rhombohedral Ba₂SeTe [R3̄m] by ML-HSE -> electronic dielectric constant 5.0
LaCaCuP2 [P3m1] by ML-r²SCAN -> electronic dielectric constant 12
monoclinic BiO₆Sb₃ [P2₁] by ML-HSE -> electronic dielectric constant 4.7
rhombohedral F₃NaPb [R3c] by ML-r²SCAN -> electronic dielectric constant 2.7
cubic O₄TiV₂ [Fd3̄m] by ML-HSE -> electronic dielectric constant 5.8
P2Te3 [Pnma] by ML-r2SCAN and r2SCAN+rVV10 -> electronic dielectric constant 23
rhombohedral Cs₂NaO₉P₃ [R3] by ML-r²SCAN -> clamped-ion permittivity ε∞ computed with the r2SCAN functional 2.3
Ba5MnSe6 [C2/m] by ML-r2SCAN and PBEsol+U -> electronic dielectric constant 5.8
rhombohedral AgAlGe₄O₁₆Sr₄ [R3] by ML-r2SCAN and HSE06 -> electronic dielectric constant 3.9
monoclinic Ag₂Pt₃S₄ [P2₁/c] by ML-HSE -> electronic dielectric constant 11
LiCa3SbO6 [R-3c] by ML-HSE -> electronic dielectric constant 3.3
Sr2InIO6 [C2/m] by ML-HSE -> electronic dielectric constant 4.2
hexagonal rubidium calcium hydride (RbCaH₃) [P6₃/mmc] by ML-r²SCAN -> electronic dielectric constant 3.1
rhombohedral CaSSrTe [R3m] by ML-HSE -> electronic dielectric constant 5.1
monoclinic HgS₂SiTe₂Th₂ [C2] by ML-r²SCAN -> electronic dielectric constant 12
NaCdCoF6 [C2/c] by ML-HSE -> electronic dielectric constant 2.3